Cu₂Fe₂SrO₆ (P2₁)
functional: ML-r2SCAN+U and HSE06
εs: 11.6

MgAcGeI (R3̄m)
functional: ML-HSE06
estimated bandgap energy: 1.28 eV

a-HfO₂ with a Zr₃Au overlayer
functional: ML-r2SCAN
remark: a learned potential made the glass
work of separation with slabs frozen at the interface geometry: 3.33 J m-2

Mo₂TcSe₂S₄ (P3m1)
functional: ML-r2SCAN and r2SCAN+rVV10
εs: 12.3

Ga₀.₅₆₂₅In₀.₄₃₇₅As/GaSb heterojunction, (001) orientation, at the in-plane lattice constant of GaSb
functional: ML-HSE06+SOC
remark: this method failed a lab check
CBO (GaSb relative to In₀.₄₃₇₅Ga₀.₅₆₂₅As): 0.82 eV

NbCrSe₄ (P6̄m2)
functional: ML-r2SCAN+rVV10
estimated bandgap energy: 0.00 eV

BaIn2SnBi2 (Pmc21), (010) surface
functional: ML-RPBE
E_ads(C) from RPBE: 4.29 eV

Sc₂Pb₂O₅ (P1)
functional: ML-r2SCAN
effective mass of electrons: 0.67 m₀